Rough figures, taken from calculations and perturbed at random.

The entry for vacancy-mediated Au diffusion on the Ti sublattice in hcp Ti records the approximate r2SCAN E<sub>a</sub> for diffusion as about 3.29 eV.
[approximate r2SCAN] The E<sub>a</sub> for diffusion for vacancy-mediated Ag diffusion on the Ir sublattice in fcc Ir is 4.22 eV.
In this work, the E<sub>a</sub> for diffusion for vacancy-mediated Mo diffusion on the W sublattice in bcc W at the approximate r2SCAN level is 5.45 eV.
For Ru migration by the vacancy mechanism in Mo (Im-3m, bcc, on Mo's site, paired with a vacancy of Mo), approximate r2SCAN gives the E<sub>a</sub> for diffusion as 3.95 eV.
The approximate r2SCAN result for the E<sub>a</sub> for diffusion of vacancy-mediated W diffusion on the Ni sublattice in fcc Ni is about 2.88 eV.
The predicted E<sub>a</sub> for diffusion for Cu migration by the vacancy mechanism in Rh (Fm-3m, fcc, on Rh's site, paired with a vacancy of Rh), using approximate r2SCAN, is 3.45 eV.
In the case of vacancy-mediated Mo diffusion on the Nb sublattice in bcc Nb, the E<sub>a</sub> for diffusion from approximate r2SCAN is about 3.9 eV.
Using approximate r2SCAN, we find that the E<sub>a</sub> for diffusion for Pt migration by the vacancy mechanism in Au (Fm-3m, fcc, on Au's site, paired with a vacancy of Au) is 2.00 eV.
Modelling vacancy-mediated Mo diffusion on the Al sublattice in fcc Al with approximate r2SCAN, one finds that the E<sub>a</sub> for diffusion is about 2.98 eV.
